Crystal & Symmetry & Functional & Remark & Result \\
\hline
Li2SiSeS2 & Cmc21, No. 36 & ML-r2SCAN and r2SCAN+rVV10 & - & electronic permittivity 4.30 \\
Li3PaTe4 & P2/c, No. 13 & ML-HSE06 & - & estimated band gap 1.60 eV \\
Sr2TiVMoAl & C2/m, No. 12 & ML-r²SCAN & - & plasma energy in r2SCAN 2.12 eV \\
single-layer GaS on a Nb(110) electrode & - & ML-r2SCAN+rVV10 with HSE06 band edges & this method failed a lab check & electron barrier 1.51 eV \\
Sr2In7Cu2Sn & C2/c, No. 15 & ML-r²SCAN & - & plasma frequency 4.06 eV \\
two-layer SnSe & - & ML-r2SCAN+rVV10 & this method failed a lab check & work of separation 0.494 J/m² \\
amorphous SiO2/HfO2 with a mixed-oxide dipole layer (50% La, 50% P) & - & ML-r²SCAN & a learned potential made the glass; this method failed a lab check; the HfO2 is largely crystalline & threshold shift -0.490 V \\
tetragonal NbTe4(100)/orthorhombic NiSi(001) & - & ML-r2SCAN+rVV10 & this method failed a lab check & work of separation 1.14 J/m² \\
Ti2GaSi3 & Pmmn, No. 59 & ML-HSE06 & - & estimated band gap 0.00 eV \\
Ta6NbGa(1 0 0) slab & Pm-3, No. 200 & ML-r²SCAN & - & work function 4.03 eV \\
Sm2ErAu3Sb4 & I-42d, No. 122 & ML-r²SCAN & - & electronic permittivity by r2SCAN 21.5 \\
BiNb on amorphous HfO2 & - & ML-r²SCAN & a learned potential made the glass & unrelaxed work of separation 0.23 J/m² \\
ZnF2(110) with a Ni(111) overlayer & - & ML-r2SCAN+rVV10 with HSE06 band edges & - & electron barrier 1.69 eV \\
film of cubic VN(100) on tetragonal Cu2HgSiTe4(110) & - & ML-r2SCAN+rVV10 with HSE06 band edges & this method failed a lab check & electron barrier 0.23 eV \\
C2H6O6V2Pu & P21/c, No. 14 & ML-r2SCAN+rVV10 & - & estimated band gap 0.48 eV \\
C15H9BrCl2O & P21, No. 4 & ML-r2SCANh & - & static permittivity 3.82 \\